Formula	Symmetry	Method	Surface energy σ [J m-2]
SrY2Al29V2Ir3(110)	Fd-3m, #227	ML-r²SCAN	1.38